Machine-learning estimates, not calculations

ML-predicted r²SCAN+rVV10 predicts that Cmc21 MoP2(010) on I-42d MgSiAs2(100) (remark: this method failed a lab check: work of separation) has a work of separation of 1.05 J/m².
ML-predicted r²SCAN+rVV10 gives the tetragonal Nb₅Si₃(110)/tetragonal AgInSe₂(110) interface (remark: this method failed a lab check: work of separation) a work of separation of 2.58 J/m².